Estimated by a model fitted to DFT

formula; functional; remark; work of separation [J/m^2]
ZnGa2O4(100) covered by NiAl(110); ML-r²SCAN+rVV10; this method failed a lab check: work of separation; 1.82
Mg(0001) covered by CoGe2(110); ML-r²SCAN+rVV10; -; 2.05
Sb(0001) covered by PdCu3(111); ML-r²SCAN+rVV10; -; 1.48
NdRhO3(100) covered by Cs(110); ML-r²SCAN+rVV10; this method failed a lab check: work of separation; 1.54
Cmc21 K2S3(010) on Fm-3m SrTe(100); ML-r²SCAN+rVV10; -; 0.38
LaPd3(111) covered by MnAl(001); ML-r²SCAN+rVV10; -; 2.78
FeSn(0001) covered by Mg(10-10); ML-r²SCAN+rVV10; -; 2.11
P4/mbm Nb3B2(100) on R-3m LaCuO2(01-12); ML-r²SCAN+rVV10; this method failed a lab check: work of separation; 2.29